Surrogate-model predictions

| Crystal | System | Functional | Remark | Result |
|---|---|---|---|---|
| wurtzite ZnO | complex of interstitial Zn and Ge occupying one Zn site at nearest-neighbour separation | ML-estimated HSE06 | - | binding energy when E_F lies at mid-gap -1.58 eV |
| monoclinic Ga2O3 | F substituting for O as a nearest neighbour of a single Nb atom replacing Ga | ML-HSE06 | - | binding energy associated with F_O(+1) + Nb_Ga(+2) → F_O–Nb_Ga(+3) -0.95 eV |
| α-Ge | S on Ge's site next to interstitial Na | estimated HSE06 | - | energy released by the reaction S_Ge(0) + Na_i(+1) → S_Ge–Na_i(+1) 0.63 eV |
| Hf0.5Zr0.5O2 in hafnia's polar orthorhombic form, with Hf and Zr in alternate (001) planes | single N atom replacing O in the first coordination shell of the Mn_i defect | estimated HSE06 | shallow levels aren't counted | transition level above valence band (0/-1) 4.1 eV |